| compound | theory | remark | unrelaxed work of separation [J/m²] |
|---|---|---|---|
| crystalline NbAlN₂ in contact with a-ZrO₂, interfacial oxygen 7 nm⁻² | ML-DFT (r2SCAN) | a learned potential made the glass | 5.05 |
| Nb₃Mo in contact with a-Al₂O₃ | ML-DFT (r2SCAN) | a learned potential made the glass | 2.71 |
| crystalline ReGa on amorphous Al2O3 | ML-DFT (r2SCAN) | a learned potential made the glass | 1.15 |
| largely disordered CaCd in contact with a-Al₂O₃, interfacial oxygen 7 nm⁻² | ML-DFT (r2SCAN) | a learned potential made the glass | 2.77 |